Learned estimates of DFT results for materials that may not exist

[an ML model of a dielectric-dependent hybrid + SOC] Ag₀.₅K₀.₅NbO₃/CaSnO₃ heterostructure, strained to PbHfO₃ (001) (remark: this method failed a lab check): CBM of CaSnO₃ relative to K₀.₅Ag₀.₅NbO₃ = 0.6 eV
[an ML model of a dielectric-dependent hybrid + SOC] KSb₀.₂₅Nb₀.₇₅O₃/Y₀.₅La₀.₅ScO₃ heterostructure, strained to SrZr₀.₇₅Ge₀.₂₅O₃ (001) (remark: this method failed a lab check): CBM of La₀.₅Y₀.₅ScO₃ relative to KNb₀.₇₅Sb₀.₂₅O₃ = 3.2 eV
[an ML model of a dielectric-dependent hybrid + SOC] Pb₀.₅Sr₀.₅TiO₃/NaSbO₃ heterostructure, strained to GdScO₃ (001) (remark: this method failed a lab check): CBM of NaSbO₃ relative to Sr₀.₅Pb₀.₅TiO₃ = -1.3 eV
[an ML model of a dielectric-dependent hybrid + SOC] Sr₀.₅Pb₀.₅Zr₀.₇₅Sn₀.₂₅O₃/CaHfO₃ heterostructure, strained to SrTiO₃ (001) (remark: this method failed a lab check): CBM of CaHfO₃ relative to Sr₀.₅Pb₀.₅Zr₀.₇₅Sn₀.₂₅O₃ = 1.5 eV
[an ML model of a dielectric-dependent hybrid + SOC] Pb₀.₅Ca₀.₅HfO₃/Pb₀.₅Sr₀.₅HfO₃ heterostructure, strained to BaSn₀.₅Ge₀.₅O₃ (001) (remark: this method failed a lab check): CBM of Sr₀.₅Pb₀.₅HfO₃ relative to Ca₀.₅Pb₀.₅HfO₃ = -0.4 eV
[an ML model of a dielectric-dependent hybrid + SOC] β-Ga₁.₇₅In₀.₂₅O₃/β-Al₀.₂₅In₀.₅Ga₁.₂₅O₃ heterostructure, strained to β-Al₀.₇₅Ga₁.₂₅O₃ (010) (remark: this method failed a lab check): CBM of β-Al₀.₂₅In₀.₅Ga₁.₂₅O₃ relative to β-In₀.₂₅Ga₁.₇₅O₃ = -0.1 eV
[an ML model of a dielectric-dependent hybrid + SOC] NaSb₀.₇₅Ta₀.₂₅O₃/YAlO₃ heterostructure, strained to KNbO₃ (001) (remark: this method failed a lab check): CBM of YAlO₃ relative to NaTa₀.₂₅Sb₀.₇₅O₃ = 3.4 eV
[an ML model of a dielectric-dependent hybrid + SOC] β-Ga₁.₇₅In₀.₂₅O₃/β-AlGa₀.₇₅In₀.₂₅O₃ heterostructure, strained to β-In₀.₂₅Ga₁.₇₅O₃ (001) (remark: this method failed a lab check): CBM of β-AlIn₀.₂₅Ga₀.₇₅O₃ relative to β-In₀.₂₅Ga₁.₇₅O₃ = 0.6 eV
[an ML model of a dielectric-dependent hybrid + SOC] LaGa₀.₅Al₀.₅O₃/KTaO₃ heterostructure, strained to PrScO₃ (001) (remark: this method failed a lab check): CBM of KTaO₃ relative to LaAl₀.₅Ga₀.₅O₃ = -1.7 eV
[an ML model of a dielectric-dependent hybrid + SOC] KSb₀.₅Ta₀.₅O₃/AgSbO₃ heterostructure, strained to K₀.₅Na₀.₅NbO₃ (001) (remark: this method failed a lab check): CBM of AgSbO₃ relative to KTa₀.₅Sb₀.₅O₃ = -3.1 eV
[an ML model of a dielectric-dependent hybrid + SOC] BiScO₃/SrTiO₃ heterostructure, strained to GdScO₃ (001) (remark: this method failed a lab check): CBM of SrTiO₃ relative to BiScO₃ = -0.7 eV
[an ML model of a dielectric-dependent hybrid + SOC] Pb₀.₅Ca₀.₅HfO₃/PbTi₀.₂₅Zr₀.₇₅O₃ heterostructure, strained to K₀.₅Na₀.₅TaO₃ (001) (remark: this method failed a lab check): CBM of PbZr₀.₇₅Ti₀.₂₅O₃ relative to Ca₀.₅Pb₀.₅HfO₃ = -1.4 eV
[an ML model of a dielectric-dependent hybrid + SOC] NaSb₀.₇₅Ta₀.₂₅O₃/SrHfO₃ heterostructure, strained to LaInO₃ (001) (remark: this method failed a lab check): CBM of SrHfO₃ relative to NaTa₀.₂₅Sb₀.₇₅O₃ = 3.1 eV
[an ML model of a dielectric-dependent hybrid + SOC] PbTiO₃/CaTiO₃ heterostructure, strained to NaSbO₃ (001) (remark: this method failed a lab check): CBM of CaTiO₃ relative to PbTiO₃ = 0.3 eV
[an ML model of a dielectric-dependent hybrid + SOC] SrTi₀.₇₅Sn₀.₂₅O₃/CaSnO₃ heterostructure, strained to NaNbO₃ (001) (remark: this method failed a lab check): CBM of CaSnO₃ relative to SrSn₀.₂₅Ti₀.₇₅O₃ = 0.7 eV
[an ML model of a dielectric-dependent hybrid + SOC] PbHfO3/Ba0.5Pb0.5ZrO3 on BaSnO3(001) (remark: this method failed a lab check): CBM of Ba₀.₅Pb₀.₅ZrO₃ relative to PbHfO₃ = 0.8 eV
[an ML model of a dielectric-dependent hybrid + SOC] PbTi₀.₅Zr₀.₅O₃/KNbO₃ heterostructure, strained to NdGaO₃ (001) (remark: this method failed a lab check): CBM of KNbO₃ relative to PbZr₀.₅Ti₀.₅O₃ = -1.2 eV
[an ML model of a dielectric-dependent hybrid + SOC] KTaO₃/NaSbO₃ heterostructure, strained to SrTiO₃ (001) (remark: this method failed a lab check): CBM of NaSbO₃ relative to KTaO₃ = -1.0 eV
[an ML model of a dielectric-dependent hybrid + SOC] β-Ga₁.₅Al₀.₅O₃/β-AlGa₀.₅In₀.₅O₃ heterostructure, strained to β-Al₁.₅In₀.₂₅Ga₀.₂₅O₃ (2̄01) (remark: this method failed a lab check): CBM of β-AlIn₀.₅Ga₀.₅O₃ relative to β-Al₀.₅Ga₁.₅O₃ = -0.1 eV
[an ML model of a dielectric-dependent hybrid + SOC] β-Al₀.₇₅In₀.₅Ga₀.₇₅O₃/β-Ga₂O₃ heterostructure, strained to β-AlGaO₃ (2̄01) (remark: this method failed a lab check): CBM of β-Ga₂O₃ relative to β-Al₀.₇₅In₀.₅Ga₀.₇₅O₃ = -0.1 eV
[an ML model of a dielectric-dependent hybrid + SOC] β-Al₀.₂₅In₀.₅Ga₁.₂₅O₃/β-Ga₁.₂₅Al₀.₇₅O₃ heterostructure, strained to β-Al₀.₅Ga₁.₅O₃ (010) (remark: this method failed a lab check): CBM of β-Al₀.₇₅Ga₁.₂₅O₃ relative to β-Al₀.₂₅In₀.₅Ga₁.₂₅O₃ = 1.2 eV
[an ML model of a dielectric-dependent hybrid + SOC] β-Ga₂O₃/β-In₀.₅Al₀.₅GaO₃ heterostructure, strained to β-Ga₂O₃ (2̄01) (remark: this method failed a lab check): CBM of β-Al₀.₅In₀.₅GaO₃ relative to β-Ga₂O₃ = 0.1 eV
[an ML model of a dielectric-dependent hybrid + SOC] KNbO₃/AgSbO₃ heterostructure, strained to KTaO₃ (001) (remark: this method failed a lab check): CBM of AgSbO₃ relative to KNbO₃ = -1.4 eV
[an ML model of a dielectric-dependent hybrid + SOC] β-AlGaO₃/β-Al₀.₂₅In₀.₅Ga₁.₂₅O₃ heterostructure, strained to β-Ga₂O₃ (010) (remark: this method failed a lab check): CBM of β-Al₀.₂₅In₀.₅Ga₁.₂₅O₃ relative to β-AlGaO₃ = -1.4 eV
[an ML model of a dielectric-dependent hybrid + SOC] Ca0.5Pb0.5Zr0.75Sn0.25O3/Ba0.5Sr0.5ZrO3 on SrHf0.75Ti0.25O3(001) (remark: this method failed a lab check): CBM of Ba₀.₅Sr₀.₅ZrO₃ relative to Ca₀.₅Pb₀.₅Zr₀.₇₅Sn₀.₂₅O₃ = -0.3 eV
[an ML model of a dielectric-dependent hybrid + SOC] β-Al₀.₂₅In₀.₂₅Co₁.₅O₃/β-Ga₂O₃ heterostructure, strained to β-Ga₂O₃ (010) (remark: this method failed a lab check): CBM of β-Ga₂O₃ relative to β-Al₀.₂₅In₀.₂₅Co₁.₅O₃ = 0.0 eV
[an ML model of a dielectric-dependent hybrid + SOC] Ba₀.₅Pb₀.₅Hf₀.₂₅Sn₀.₇₅O₃/Sr₀.₅Pb₀.₅Sn₀.₇₅Ti₀.₂₅O₃ heterostructure, strained to PbTiO₃ (001) (remark: this method failed a lab check): CBM of Sr₀.₅Pb₀.₅Sn₀.₇₅Ti₀.₂₅O₃ relative to Ba₀.₅Pb₀.₅Hf₀.₂₅Sn₀.₇₅O₃ = 0.2 eV
[an ML model of a dielectric-dependent hybrid + SOC] Ag₀.₅K₀.₅NbO₃/LaScO₃ heterostructure, strained to BaZrO₃ (001) (remark: this method failed a lab check): CBM of LaScO₃ relative to K₀.₅Ag₀.₅NbO₃ = 2.9 eV
[an ML model of a dielectric-dependent hybrid + SOC] KTaO₃/SnTiO₃ heterostructure, strained to La₀.₅Bi₀.₅LuO₃ (001) (remark: this method failed a lab check): CBM of SnTiO₃ relative to KTaO₃ = -0.3 eV
[an ML model of a dielectric-dependent hybrid + SOC] NaSb₀.₇₅Ta₀.₂₅O₃/SrTiO₃ heterostructure, strained to NaTa₀.₇₅Sb₀.₂₅O₃ (001) (remark: this method failed a lab check): CBM of SrTiO₃ relative to NaTa₀.₂₅Sb₀.₇₅O₃ = 0.0 eV
[an ML model of a dielectric-dependent hybrid + SOC] CaHfO₃/Ba₀.₅Ca₀.₅Sn₀.₇₅Ti₀.₂₅O₃ heterostructure, strained to PrScO₃ (001) (remark: this method failed a lab check): CBM of Ba₀.₅Ca₀.₅Sn₀.₇₅Ti₀.₂₅O₃ relative to CaHfO₃ = -1.8 eV
[an ML model of a dielectric-dependent hybrid + SOC] β-AlGa₀.₅In₀.₅O₃/β-AlGaO₃ heterostructure, strained to β-AlGaO₃ (001) (remark: this method failed a lab check): CBM of β-AlGaO₃ relative to β-AlIn₀.₅Ga₀.₅O₃ = 1.0 eV